Values estimated by a neural network for possibly hypothetical materials.

With ML-HSE06 with spin–orbit coupling, we obtain for the MgS/InxAl1−xAs (x = 0.4375) heterojunction on GaAs(110) (remark: this method failed a lab check) a conduction band offset Ec(In0.4375Al0.5625As) − Ec(MgS) of -0.4 eV.
Calculations on TiN(001) on top of AlF3(01−12) (rhombohedral trifluoride type) with ML-r2SCAN+rVV10 (remark: this method failed a lab check) yield a work of separation of 0.6 J m⁻².
With ML-DFT-r2SCAN, we obtain for the (010) surface of Zn16Be16S31Se [Imm2] a surface formation energy of 0.6 J m⁻².
Calculations on the amorphous Sc2Si2S7–GaN interface with ML-r2SCAN with hybrid band edges (remark: a learned potential made the glass; this method failed a lab check) yield a conduction band offset Ec(Sc2Si2S7) − Ec(GaN) of 1.7 eV.
With ML-r2SCAN+rVV10 with HSE06 band edges, we obtain for Al3Sc(111) on top of SnO2(100) (rutile type) a Schottky barrier Φn of -0.6 eV.
With ML-HSE06 with spin-orbit coupling where it matters, over all directions, we obtain for triclinic Ca6Ge3S4O8 [No. 2] a conduction-band effective mass of 0.5 m_0.
With ML-r2SCAN+rVV10 with HSE06 band edges, we obtain for the Au(111)/ML ZrS3 junction (remark: this method failed a lab check) a Schottky barrier Φn of 0.2 eV.
Calculations on the (10-10) surface of GaP [P63mc] with ML-r2SCAN+rVV10 yield an E_vac − E_VBM of 5.4 eV.
With ML-DFT-r2SCAN, we obtain for Bi2MoO6 [P32] a conduction-band effective mass of 2.5 m_0.
Calculations on W(110) on top of ZrO2(101) (tetragonal zirconia structure) with ML-r2SCAN+rVV10 (remark: this method failed a lab check) yield a work of separation of 1.9 J m⁻².
Calculations on the Ni(111)/ML SnS junction with ML-r2SCAN+rVV10 yield an unrelaxed separation energy per unit area of 1.7 J m⁻².
Calculations on hexagonal SrCaTe2 [No. 194] with ML-r2SCAN+rVV10, without spin-orbit coupling, averaged at 300 K, over all directions yield an average effective mass of holes of 0.6 m_0.
Calculations on amorphous SiBN:H (32 at.% Si, 28 at.% B, 11 at.% N and 29 at.% H, mass density 1.733 g cm⁻³) with ML-r2SCAN+rVV10 (remark: a learned potential made the glass) yield a modulus of elasticity in tension of 61 GPa.
Calculations on orthorhombic Sr4Sb2Se [No. 62] with ML-DFT-HSE06 yield an estimated band-gap energy of 1.4 eV.
With ML-DFT-r2SCAN, we obtain for trigonal TlAgMgCdSe4 [No. 156] a ΔHf of -0.6 eV atom⁻¹.
Calculations on a nitrogen substitutional on oxygen in m-LaVO4 (growth conditions most conducive to defect formation) with ML-r2SCAN with HSE06 band edges (remark: further charges may be stable) yield an E_form (EF at midgap) of 2.5 eV.
Calculations on the Zn0.625Mg0.375S0.9375Te0.0625/Ge heterojunction on Ge(110) with ML-HSE06 with spin–orbit coupling (remark: this method failed a lab check) yield a conduction band offset Ec(Ge) − Ec(Zn0.625Mg0.375S0.9375Te0.0625) of -0.1 eV.
Calculations on trigonal Ag2AlS2F [No. 164] with ML-DFT-HSE06 yield an ε_inf of 6.1.
With ML-DFT-r2SCAN, we obtain for the (110) face of tetragonal Cu2ZnGeO4 [No. 122] a surface formation energy of 0.8 J m⁻².
Calculations on amorphous Hf55Si30N15 oxide with ML-r2SCAN with HSE06's shift (remark: a learned potential made the glass; this method failed a lab check) yield an estimated optical band gap (Tauc) of 4.9 eV.
Calculations on crystalline CuIr on amorphous Al2O3 with ML-DFT-r2SCAN (remark: a learned potential made the glass) yield an unrelaxed interfacial separation energy per unit area of 1.2 J m⁻².
Calculations on Sc3Si5 in contact with SiGe(110) with ML-DFT-r2SCAN yield an interface energy of 0.7 J m⁻².
With ML-r2SCAN+rVV10 with HSE06 band edges, we obtain for P-3m1 ThCu2P2(0001) on Fm-3m CaF2(111) a valence band offset Ev(ThCu2P2) − Ev(CaF2) of 5.5 eV.
With ML-r2SCAN+rVV10, we obtain for the (0001) face of trigonal InSiSe3 [No. 162] an E_vac − E_VBM of 6.2 eV.
With ML-DFT-HSE06, we obtain for monoclinic Ag3La(AsO4)2 [No. 12] an ε_inf of 3.6.
With ML-DFT-r2SCAN, we obtain for dilute-limit Ni incorporation in cubic Ta [No. 229] a solution energy relative to the elemental solute of 0.2 eV.
With ML-r2SCAN+rVV10 with HSE06 band edges, we obtain for the rhombohedral Sb2Te3(0001)/tetragonal Bi2O2Se(103) heterojunction a valence band offset Ev(Sb2Te3) − Ev(Bi2O2Se) of 0.6 eV.
Calculations on orthorhombic Tc3CoIr [No. 63] with ML-DFT-HSE06 yield an estimated band-gap energy of 0.0 eV.
Calculations on orthorhombic Sc3Cu4AsSeO4 [No. 65] with ML-r2SCAN+rVV10 yield an estimated band-gap energy of 0.2 eV.
With ML-PBEsol+U, we obtain for orthorhombic EuInSbS3 [No. 63] (remark: without LO-TO splitting) a highest Γ-point phonon frequency of 288 1/cm.
Calculations on triclinic CsCa4Cu2C6N3 [No. 2] with ML-DFT-r2SCAN yield a ΔHf of -0.4 eV atom⁻¹.
With ML-DFT-r2SCAN, we obtain for V6WGe [Amm2] a bulk modulus B of 199 GPa.